Output of a DFT surrogate for materials that may not exist (not first-principles results):

We ran ML-r²SCAN on Ba3Np2In7Pt8 [P4/mmm] and found that its resistivity at 300 K is 65 μΩ cm.
When a neutral As-site vacancy in SrPdAs₆ [P4/mmm] (As-rich chemical potentials) is calculated with ML-r²SCAN, the formation energy is 0.19 eV.
When an Al(111)/polar orthorhombic hafnia-type ZrO₂(110) stack is calculated with ML-r2SCAN+rVV10 with HSE06 band edges, the electron barrier is 1.32 eV.
We ran ML-HSE06 on Rb₂Mn₈In₁₄Se₉S₇ [P-3m1] and found that its estimated band gap is 0.11 eV.
When a chalcopyrite MgGeAs₂(001)/tetragonal CdAs₂(100) heterostructure is calculated with ML-r2SCAN+rVV10 with HSE06 band edges, the valence offset (film less substrate) is 0.03 eV.
We ran ML-RPBE on Y₃Co₁₃B₂ (10-10) [P6/mmm] and found that its adsorption energy of S by RPBE is -2.95 eV.
When the SrSnO₃–BaSn₀.₅Hf₀.₅O₃ heterointerface, pseudomorphic on KTaO₃(001) is calculated with an ML model of a dielectric-dependent hybrid+SOC (remark: this method failed a lab check), the hole barrier from the first layer into the second is -0.19 eV.
We ran ML-r²SCAN on Zr₅Ga₄Al₄ [I4/m] and found that its shear modulus is 70 GPa.
We ran ML-r²SCAN on AcRu₂SeP [Cmcm] and found that its plasma frequency is 2.79 eV.
We ran ML-r2SCAN+U on W₃CaMo₂O₉ [C2] and found that its shear modulus is 61 GPa.
We ran ML-r²SCAN on TiReGeRhW₄ (10-10) [P-62m] and found that its adsorption energy of F by r2SCAN is -1.89 eV.
We ran ML-r²SCAN on Ag₂Hg₂GeSe₃S₂ [P1] and found that its bulk modulus is 43.7 GPa.
We ran ML-r²SCAN on Hf₄PdCu (100) [I422] and found that its work function is 3.78 eV.
When As₂In₂Te₃Se [R-3m] is calculated with ML-r²SCAN, the formation energy is -0.19 eV per atom.
We ran ML-HSE06 on TiNb₃P₅O₆F₃₂ [Amm2] and found that its estimated band gap is 5.75 eV.
We ran ML-r2SCAN+rVV10 on NaPH2Se2 [C2/m] (at 300 K) and found that its isotopically pure lattice thermal conductivity is 0.94 W/(m K).
When Y₂Ni₂Pb (010) [Cmmm] is calculated with an ML model of the study of adsorption in HSE06+D4 (starting from r2SCAN's structures), the adsorption energy of Cl by HSE06+D4 is -2.56 eV.
When amorphous P₁₄.₈Zr₉.₃Hf₆.₈O₆₉.₁ is calculated with ML-r2SCAN+rVV10 (remark: a learned potential made the glass), the density is 4.49 g/cm³.
We ran ML-r²SCAN on Cu₄BaO₅ [C2/c] and found that its estimated band gap is 0.70 eV.
We ran ML-RPBE on Sr₃BaO₄ (211) [Pm-3m] and found that its adsorption energy of N by RPBE is 2.00 eV.
When Li on the Hg site in LiCuHgSiS₄ [I-4] is calculated with ML-r2SCAN with HSE06 band edges (remark: further charges may be stable), the transition level above valence band (0/-1) is 0.20 eV.
We ran ML-r²SCAN on La₂ZnGeS₆ (0001) [P-31c] (from the bulk band edges) and found that its ionization potential is 6.22 eV.
We ran ML-r²SCAN on Ca₃Co₇ (131) [Cmmm] and found that its work function is 3.05 eV.
We ran ML-r²SCAN on Pd₃Cd [P6₃/mmc] and found that its plasma frequency is 4.45 eV.
We ran ML-r2SCAN+rVV10 on amorphous Mg₁₇.₆Zr₁₆.₅Si₅.₁O₆₀.₈ (remark: a learned potential made the glass) and found that its Young's modulus is 126 GPa.
We ran ML-HSE06 on Zr₁₂Sn₃VO₃₂ [I-42m] and found that its formation energy is -3.15 eV per atom.
When Ca₃AlP₃ [Pnma] is calculated with ML-r²SCAN, the electronic permittivity is 7.57.
When Sr₃GeP (310) [Pm-3m] is calculated with ML-r²SCAN, the work function is 2.54 eV.
We ran ML-r2SCAN+rVV10 with HSE06 band edges on C49 ZrSi₂(001)/hexagonal Si₃N₄(10-10) (remark: this method failed a lab check) and found that its electron barrier is 3.49 eV.
When WAlGaSb glass (atomic ratio W:Al:Ga:Sb = 35:18:12:35) is calculated with ML-r2SCAN with HSE06's shift (remark: a learned potential made the glass; this method failed a lab check), the estimated Tauc gap is 1.78 eV.
We ran ML-r2SCAN on a learned potential's paths on Bi diffusion via vacancies in Mg₂Bi₆Mo₃O₂₀ [R-3] (ion charge: 2, path: the easiest) and found that its migration barrier is 1.97 eV.
When MnRuSb₆ [C2/m] is calculated with ML-r²SCAN, the bulk modulus is 74 GPa.